Surrogate-model predictions

Formula & Method & Interfacial work of separation [J/m²] \\
\hline
LaPd$_{3}$ (111) on a Ti$_{3}$Al (20$\bar{2}$1) substrate & ML-estimated r2SCAN+rVV10 & 3.23 \\
Rh (111) on a V$_{3}$Si (110) substrate & ML-estimated r2SCAN+rVV10 & 5.81 \\